Estimates, from a fitted model

Columns: ML-estimated thermal conductivity [W/mK]; ML-estimated modulus of compression [GPa]; ML-estimated Debye temperature [K]; ML-estimated formation enthalpy [eV/atom]; ML-estimated volume per atom [Å^3]
InAs0.68P0.32 | 14.2, 61, 258, -0.33, 27
rubidium nickel selenide Rb2Ni3Se4 | 1.55, 24, 162, -0.72, 25
thallium selenide Tl2Se3 | 0.54, 22, 125, -0.23, 28
rubidium silver telluride RbAgTe | 1.03, 24, 159, -0.70, 33
YAgO2 | 6.7, 120, 304, -2.53, 16.4
vanadium copper sulfide V2Cu2S7 | 2.05, 46, 291, -0.67, 18.5
KBa2As5O15 | 1.96, 57, 346, -1.98, 14.9
cesium chromium selenide Cs3CrSe3 | 0.66, 15, 128, -1.17, 38